formula; space group; case; functional; remark; result
ErAl3Ag3; P4/nmm; neutral Al vacancy, Al-rich; ML-r2SCAN; -; defect formation energy 1.22 eV
orthorhombic Cd3Al2Sn3; Pnma; (101) slab; ML-r2SCAN; -; E_surf 0.46 J/m2
hexagonal Nd (0001)/foordite SnNb2O6 (100); -; -; ML-r²SCAN+rVV10 with HSE06 band edges; "this method failed a lab check; 4f levels left out"; n-type Schottky barrier height 0.31 eV
film of cubic RuS2 (100) on monoclinic Ta2O5 (100); -; -; ML-r²SCAN+rVV10 with HSE06 band edges; -; valence band offset (film relative to the substrate) 2.23 eV
hexagonal Sr5RhZn2; P6/mmm; -; ML-r2SCAN; -; B0 22.6 GPa
rhombohedral ZnCuFe4O8; R3m; for T = 300 K; ML-r²SCAN+U; -; isotopically pure lattice thermal conductivity 9.7 W/m·K
trigonal InTiO3; P-3; for T = 300 K; ML-r²SCAN+U; -; isotopically pure lattice thermal conductivity 9.1 W/m·K
Ho9Sc3Al8; P42/mnm; -; ML-r2SCAN; -; B0 65 GPa
MgAu2Ga3; C2/c; -; ML-r2SCAN; -; predicted Eg 0.00 eV
amorphous Zn48W33Si19 oxide; -; -; ML-r2SCAN; a learned potential made the glass; zero-frequency dielectric constant 9.6
Li3InV2O8; P4332; at 300 K; ML-r²SCAN+U; -; isotopically pure lattice thermal conductivity 3.6 W/m·K
junction between ZnSe and In0.6875Al0.3125As0.6875P0.3125, (001) orientation, at the in-plane lattice constant of InP; -; -; ML-HSE06+SOC; this method failed a lab check; valence band offset (first layer relative to the second layer) -0.47 eV
a-Si58N21O14H7 (ρ = 2.493 g/cm³); -; -; ML-r2SCAN; a learned potential made the glass; zero-frequency dielectric constant 11.5
Zn (0001)/BiOCl monolayer contact; -; -; ML-r²SCAN+rVV10; -; Wad (unrelaxed) 0.28 J/m2
monoclinic Ca2ZnBiAs; P2_1/m; -; ML-r²SCAN+rVV10; -; E_form -0.91 eV/atom
amorphous Ge24As16Te37Se23; -; -; an ML model of a learned potential; -; ρ_mass 4.84 g/cc